Values estimated by a neural network for real and hypothetical materials (not simulated directly).

Compound  Space group  Method  Remark  Result
(100)-oriented orthorhombic InCu<sub>3</sub>P surface  Aea2  ML-DFT (r2SCAN)  -  work function φ 4.49 eV
orthorhombic Y<sub>2</sub>AgInTe<sub>4</sub>  Cmcm  ML-r2SCAN+rVV10  -  bulk modulus B 40.4 GPa
P63/mmc VP(10-10) on R-3m Sr2NBr(10-11)  -  ML-r2SCAN+rVV10 with HSE06 band edges  this method failed a lab check  barrier height Φ<sub>Bn</sub> 2.19 eV
BaAs2S4  P1  ML-HSEsol  without LO-TO splitting  highest Γ-point phonon frequency 426 cm-1